Rough figures, taken from calculations and perturbed at random

When the O–N complex (O_As–N_As) in zincblende GaAs (#216) is calculated with approximate DFT-HSE06 (remark: the host may rearrange around N_As–O_As(-1)), the transition level above valence band (+1/-1) is 0.85 eV.

When Y on Hf's site next to interstitial Cu in monoclinic HfO2 (P21/c) is calculated with approximate DFT-HSE06, the transition level above valence band (+2/+1) is 0.79 eV.

We ran approximate DFT-HSE06 on the vacancy–Al complex (V_O–Al_Ga) in monoclinic InGaZnO4 (#10) (ordered alloy structure) and found that its transition level above valence band (+2/0) is 2.75 eV.

When the Hf–C complex (Hf_Zr–C_O) in m-ZrO2 is calculated with approximate DFT-HSE06, the transition level above valence band (+3/+1) is 2.87 eV.